# Estimates from a network trained on simulations (not simulated directly)

Q: What does ML-r2SCAN give for Ti3MoCl2 [Cmmm]?
A: The total DOS at the Fermi energy is 0.584 per eV per atom.

Q: What does ML-r2SCAN give for W3Mn4Pd2 [C2/m]?
A: The total DOS at the Fermi energy is 0.577 per eV per atom.

Task: estimate the ML-r2SCAN result for In3Ga13Ag4Ir [P4/mmm].
Answer: total DOS at the Fermi energy 0.343 per eV per atom

Q: What does ML-r²SCAN+rVV10 give for Sr2Sc3Te6 [C2/m]?
A: The total DOS at the Fermi energy is 0.359 per eV per atom.

Task: estimate the ML-r2SCAN result for NdPt2B2As [P1].
Answer: total DOS at the Fermi energy 0.265 per eV per atom

Q: What does ML-r2SCAN give for Zn3Tl [Pm-3m]?
A: The total DOS at the Fermi energy is 0.329 per eV per atom.

Task: estimate the ML-r²SCAN+rVV10 result for YbAgSb2 [P4/nmm].
Answer: total DOS at the Fermi energy 0.72 per eV per atom

Task: estimate the ML-r2SCAN result for BaCa2Sn4 [Immm].
Answer: total DOS at the Fermi energy 0.387 per eV per atom